## Si0.76Ba0.19Mg0.05O1.071N0.459 glass
ML-DFT-r2SCAN results
remark: a learned potential made the glass
total dielectric constant (electronic + ionic): 8